Estimates for ideal, clean interfaces

According to surrogate r2SCAN+rVV10, the Cmcm Fe₃Al₂Si₄(001)/P6₃/mmc Ti₂InN(101̄0) interface has an ideal work of separation (W_sep) of 2.12 J m⁻².
According to surrogate r2SCAN+rVV10, the Fm3̄m Cu(100)/F4̄3m YNiBi(110) interface (remark: this method failed a lab check: work of separation) has an ideal work of separation (W_sep) of 2.34 J m⁻².
At the surrogate r2SCAN+rVV10 level, the I4₁/amd Mo₂N(101)/Imm2 Cu₂SnTe₃(010) interface shows an ideal work of separation (W_sep) of 2.74 J m⁻².
At the surrogate r2SCAN+rVV10 level, P63/mmc Nb2GaC(0001) on P42/mnm SnO2(101) (remark: this method failed a lab check: work of separation) shows an ideal work of separation (W_sep) of 4.47 J m⁻².